Surrogate-model predictions

## ZrSiO4 [I41/amd], vanadium migration by the interstitial mechanism, zircon-type, charge +2
surrogate r²SCAN results
migration barrier: 0.55 eV

## SiC [P63mc], Fe migration by the vacancy mechanism, 4H, on Si's site, paired with a vacancy of Si, charge +3
ML-predicted r²SCAN results
migration barrier: 5.21 eV

## GaAs [F-43m], S migration by the interstitial mechanism, zinc-blende, charge +2
surrogate r²SCAN results
migration barrier: 1.17 eV

## α-quartz GeO2, diffusion of the Se(O)-Vac(O) complex, q = +2
ML-estimated HSE06 results
migration barrier: 3.01 eV

## TiC [Fm-3m], S migration by the vacancy mechanism, rock-salt, on Ti's site, paired with a vacancy of Ti
ML-estimated r²SCAN results
migration barrier: 5.06 eV

## CdTe, Co(i) migration, q = +2
surrogate r²SCAN results
migration barrier: 0.46 eV

## α-quartz SiO2, C(i) migration, q = -2
ML-estimated r²SCAN results
migration barrier: 2.06 eV

## LiTaO3 [R3c], Mn migration by the interstitial mechanism, rhombohedral, charge +1
ML-predicted r²SCAN results
migration barrier: 1.29 eV

## ZnTe, diffusion of the Sb(Zn)-Vac(Zn) complex, q = -2
ML-estimated HSE06 results
migration barrier: 1.49 eV

## bixbyite Sc2O3, Pt(i) migration, q = +2
ML-predicted HSE06 results
migration barrier: 1.89 eV

## Ge, Ta(i) migration, q = +1
ML-estimated r²SCAN results
migration barrier: 1.57 eV

## bulk 2H-WSe2, I(i) migration, q = -1
ML-predicted HSE06 results
migration barrier: 1.39 eV

## orthorhombic Si2N2O, diffusion of the S(N)-Vac(N) complex, q = 0
ML-estimated r²SCAN results
migration barrier: 4.65 eV

## β-Si3N4, Bi(i) migration, q = +3
surrogate HSE06 results
migration barrier: 0.4 eV

## C [Fd-3m], Zn migration by the interstitial mechanism, diamond-cubic, charge +1
ML-predicted r²SCAN results
migration barrier: 0.7 eV

## zircon-type HfSiO4, Ta(i) migration, q = +1
ML-r²SCAN results
migration barrier: 0.7 eV